According to ML-HSE06, Y$_{3}$VCa$_{3}$HfO$_{12}$ (Ia$\bar{3}$, no. 206) has a predicted band gap of 3.44 eV.
According to ML-r2SCAN+rVV10, a (11$\bar{2}$0)-oriented ZnGa$_{4}$Sb$_{4}$Se surface (R3m, no. 160) (from the bulk band edges) has an ionization potential of 4.66 eV.
At the ML-r²SCAN level, crystalline Zn$_{3}$Ru on an a-HfO$_{2}$ substrate, interfacial oxygen 4.5 nm⁻² (remark: a learned potential made the glass) shows a unrelaxed work of separation of 2.74 J/m².
At the ML-PBEsol + SOC level, ThPd2Si2 (I4/mmm) shows a resistivity at 300 K of 18.0 μΩ cm.
At the ML-r²SCAN level, Mn-doped hcp-Co at 650 K shows a free energy of segregation to grain boundaries of -0.22 eV.
According to ML-HSE06, Cu2TcI6 (P21/c) has a predicted band gap of 1.43 eV.
According to ML-r2SCAN+U, CuMg$_{2}$NiO$_{4}$ (I4/mcm, no. 140) has a hole mass of 1.46 m_e.
At the ML-r²SCAN level, a (102)-oriented Zn$_{3}$ZrS$_{5}$ surface (Pmma, no. 51) (from the bulk band edges) shows an ionization potential of 5.96 eV.
According to ML-HSE06, C$_{14}$H$_{15}$NO$_{7}$ (P2$_{1}$, no. 4) has an electronic permittivity of 2.67.
At the ML-r2SCAN with hybrid band edges level, amorphous Ta1O1.82N0.45 on GaAs (remark: a learned potential made the glass; this method failed a lab check) shows an electron barrier of 0.81 eV.
At the ML-r²SCAN level, a (10$\bar{2}$)-oriented KYP$_{4}$O$_{12}$ surface (P2$_{1}$, no. 4) shows a surface energy of 0.67 J/m².
At the ML-HSE06 + SOC level, the germanium/Al$_{0.9375}$Ga$_{0.0625}$As interface grown on AlAs$_{0.625}$P$_{0.375}$(001) (remark: this method failed a lab check) shows a hole barrier from the first layer into the second of 1.22 eV.
At the ML-r2SCAN with HSE06's shift level, amorphous tantalum barium oxide (Ba/(Ta+Ba) = 0.22) (remark: a learned potential made the glass; this method failed a lab check) shows a predicted Tauc gap of 4.80 eV.
According to ML-r2SCAN and HSE06, K$_{3}$CsRu$_{2}$O$_{8}$ (C2/c, no. 15) has an electronic permittivity of 2.87.
At the ML-r²SCAN level, amorphous yttrium aluminum oxide (Al/(Y+Al) = 0.46) (remark: a learned potential made the glass) shows a static dielectric constant of 14.1.
At the ML-r2SCAN+rVV10 level, amorphous Si74Nb10Ta10Ga6 oxide (remark: a learned potential made the glass) shows a density of 3.03 g/cm³.